| Compound | Space group | Method | Pugh's ductility index (B/G) |
|---|---|---|---|
| B2 Ga1 Pd9 | P4/mmm | ML-DFT (r2SCAN) | 3.41 |
| La1 Pt1 Si1 | P63/mmc | ML-DFT (r2SCAN) | 3.50 |
| MnZn2Ga | P4/mmm | ML-DFT (r2SCAN) | 1.66 |
| Ag11 Gd8 | Imm2 | ML-DFT (r2SCAN) | 3.19 |
| MnAg2 | I4/mmm | ML-DFT (r2SCAN) | 2.95 |
| Co4 Sc1 Si2 | P42/mnm | ML-DFT (r2SCAN) | 3.06 |
| Ag2 F9 Ga1 Zn2 | Pnma | ML-DFT (r2SCAN) | 3.16 |
| Ag2 Ni1 Rh1 | Fm-3m | ML-DFT (r2SCAN) | 3.35 |
| Al5 Ga5 In2 | Amm2 | ML-DFT (r2SCAN) | 5.43 |
| Mo1 Pd6 Ti2 | C222 | ML-DFT (r2SCAN) | 2.81 |
| Al2 As1 Y5 | I4/mcm | ML-DFT (r2SCAN) | 1.99 |
| Cu4 Ga1 Sc1 | F-43m | ML-DFT (r2SCAN) | 2.09 |
| H4 Mg1 Na2 | Pnma | ML-DFT (r2SCAN) | 1.46 |
| Cu5 In2 Pd2 | I41/a | ML-DFT (r2SCAN) | 3.97 |
| Ti3Fe2SiNi2 | P4/mmm | ML-DFT (r2SCAN) | 2.21 |
| Ca2Pt2Al3 | C2/m | ML-DFT (r2SCAN) | 1.75 |